{"formula": "tetragonal Ge3O4", "sg": "P42/mbc", "xc": "ML-HSE06", "reflectance below the gap": 0.133}
{"formula": "cubic Ca24Hf3RuO32", "sg": "Pm-3m", "xc": "ML-HSE06", "reflectance below the gap": 0.087}
{"formula": "monoclinic Tl4In4(BH4)I7", "sg": "Pm", "xc": "ML-r²SCAN and r²SCAN+rVV10", "reflectance below the gap": 0.196}
{"formula": "GeI2", "sg": "P-3m1", "xc": "ML-r²SCAN and r²SCAN+rVV10", "reflectance below the gap": 0.211}
{"formula": "monoclinic Ag2MnO3", "sg": "P21/c", "xc": "ML-r²SCAN", "reflectance below the gap": 0.254}
{"formula": "La3Hf2Rh3W4O25", "sg": "Pmma", "xc": "ML-HSE06", "reflectance below the gap": 0.146}
{"formula": "cubic CaTiTcAg2F12", "sg": "Fm-3m", "xc": "ML-HSE06", "reflectance below the gap": 0.0428}
{"formula": "triclinic Pb4Zr3GeO12", "sg": "P-1", "xc": "ML-HSE06", "reflectance below the gap": 0.157}